ML-r2SCAN+rVV10 gives Tl2HgCdInTa3O14 [C2/c] an effective mass of a hole (m*_h) of 2.91 m₀.

ML-r2SCAN+rVV10 gives R32 Ni3S2(10-11) on R-3c InF3(01-12) (remark: this method failed a lab check) a work of separation W_sep of 0.64 J m⁻².

ML-r2SCAN+rVV10 gives the (01-12) Ra2As surface [P-3m1] a workfunction of 2.21 eV.

ML-r2SCAN+rVV10 gives the (010) V2GaBi2AsRu4 surface [P312] a workfunction of 4.29 eV.

ML-r2SCAN+rVV10 predicts that Sr3Si2S7 [P6_3] has a m_e* of 1.40 m₀.

ML-r2SCAN with HSE06 band edges gives a V_Ca center in RuCa [P2_13] (remark: further charges may be stable) an E(0/-1) - E_VBM of 0.32 eV.

ML-DFT-HSE06 gives Si29.7Sr7O57N6.3 glass (remark: a learned potential made the glass) an estimated gap with tail states of 4.72 eV.

ML-DFT-HSE06 gives CaMg2MoN4 [C2] an optical dielectric constant of 5.13.

ML-r2SCAN+rVV10 gives the (104) YTl2O surface [P4/nmm] a workfunction of 3.50 eV.

ML-r2SCAN+rVV10 predicts that In32.6W3.4Al1.9O62 glass (remark: a learned potential made the glass) has a Young's modulus of elasticity of 102 GPa.

ML-DFT-r2SCAN gives Na9Dy3InSb6As [P-3m1] a formation energy of -0.80 eV per atom.

ML-DFT-r2SCAN predicts that Zr3Mo4 [I4/mmm] has an elastic shear modulus of 57 GPa.

an ML model of an optimally tuned hybrid with spin-orbit coupling predicts that MgInO(VO4) [Pnma] has an estimated band-gap energy of 5.41 eV.

ML-DFT-PBEsol gives CoAg7 [Fm-3m] an intrinsic resistivity at 300 K of 5.1 micro-ohm cm.

ML-r2SCAN+U gives the (10-2) CuZn4O5 surface [C2/m] an ionization potential (IP) of 5.18 eV.

ML-DFT-r2SCAN predicts that CdP6ON10 [C2/m] has a m_e* of 0.91 m₀.